Note: every value here is a machine-learned estimate of the named method's result; none was calculated or measured. Some random noise has been added.

For an extra vanadium atom between lattice sites at an interface site in the Zn/SiGe(110) stack (remark: an idealized interface), the bulk-to-interface transfer energy (dopant energy at the best interface site minus that in the semiconductor) at the ML-predicted r2SCAN level of theory is -2.1 eV.
The short answer is that the ML-predicted HSE06 defect binding energy (pair and separate parts all uncharged, positive means bound) for the Ag_i defect and an interstitial Al atom in adjacent positions in the germanium lattice is 0.81 eV.
Property: pair binding energy (energy of the isolated neutral defects minus that of the neutral pair); system: Pt at a site normally held by Al adjacent to the Al monovacancy in AlN; ML-predicted HSE06 value: 2.1 eV.
The ML-predicted HSE06 prediction for the neutral-pair binding energy of silicon containing a substitutional W atom and an interstitial Ni atom as nearest neighbours is 3.1 eV.
Question: For Al(001) deposited over an amount of H equivalent to 2/3 ML on MoSi2(001) (molybdenum disilicide structure) (remark: this method has passed no lab check, and failed one on pairs that react), what is the relaxed separation work (lower of the values for leaving the impurity on the film or on the substrate) in ML-predicted r2SCAN+rVV10? Answer: 1.9 J/m2.
Checked the ML-predicted HSE06 pair binding strength (energy by which the neutral pair lies below its separate neutral constituents) for rutile TiO2 containing the Ta-on-Ti substitution and the Pt interstitial as nearest neighbours and got about 0.62 eV.
In the case of a vacancy decorated with two S and one Bi on adjacent substitutional sites in silicon, the total neutral-cluster binding energy from ML-predicted HSE06 is about 7.8 eV.
Based on ML-predicted HSE06, the binding energy (drop in energy from two distant neutral defects to one neutral pair) for S at an interstitial site in the first coordination shell of La at a site normally held by Ge in SiGe, ordered as zinc blende (the real alloy is random) is estimated at 1.9 eV.
ML-predicted r2SCAN+rVV10 predicts the relaxed separation work (lower of the values for leaving the impurity on the film or on the substrate) for the Ti(0001)/WC-ended W2C(110) (ζ-Fe2N structure) interface after the addition of 5.0e14 atoms/cm² of B (remark: this method has passed no lab check, and failed one on pairs that react) to be 5.2 J/m².
In ML-predicted r2SCAN, the interfacial segregation energy associated with the Zr2Rh/Ge(111) heterointerface hosting the Na_i defect (remark: an idealized interface) is about -1.38 eV.
In ML-predicted r2SCAN, the interface segregation energy (lowest-energy interface site minus semiconductor bulk site) associated with Te at a site normally held by Si at the junction of TiIr3 (relaxed from COD 1523588) and Si(001) (remark: an idealized interface) is -1.23 eV.
Checked the ML-predicted r2SCAN work of separation (relaxed, with the impurity staying on whichever surface gives the lower energy) for an overlayer of Ni(001) on HfO2(101) (tetragonal zirconia structure) with an amount of Cl equivalent to 3/4 ML at the buried interface (remark: not checked against measurements) and got about 0.1 J/m2.
For the binding energy for Ti at an interstitial site and the Co interstitial on neighbouring sites in germanium (remark: all defects neutral), the ML-predicted HSE06 value is 1.67 eV.
Density functional theory with ML-predicted r2SCAN puts the interface segregation energy for the Be_Si substitutional defect in the interfacial region of LuSi (CrB type)/SiGe(001) (remark: an idealized interface) at -1.7 eV.
Using ML-predicted r2SCAN, we find that the impurity-modified work of separation for the Rh(001)/Ti2N(111) (anti-rutile structure) boundary decorated with 8.6 atoms of N per square nanometre (remark: not checked against measurements) is 2.0 J/m².
For a pair of adjacent defects in ZrO2 comprising substitutional Bi on the O site and a single Pt interstitial (remark: all defects neutral), the binding energy at the ML-predicted HSE06 level of theory is about 3.77 eV.
In ML-predicted HSE06, the cumulative binding energy associated with a complex of one vacancy and two C and two Sb on adjoining lattice sites in Ge (remark: all defects neutral) is about 3.50 eV.
For an interstitial Ag atom in the interfacial region of NbGe2/Si(001) (remark: an idealized interface), the dopant segregation energy (best interface site relative to the semiconductor interior, negative if the interface is preferred) at the ML-predicted r2SCAN level of theory is about -2.1 eV.
